NaTaCl6 (2L); ML-r²SCAN+rVV10 (remark: this method failed a lab check); work of separation: 0.217 J m-2
bilayer CrO3; ML-r²SCAN+rVV10 (remark: this method failed a lab check); work of separation: 0.283 J m-2
bilayer MgSiP2S6; ML-r²SCAN+rVV10 (remark: this method failed a lab check); work of separation: 0.229 J m-2
CuAlP2Se6 (2L); ML-r²SCAN+rVV10 (remark: this method failed a lab check); work of separation: 0.270 J m-2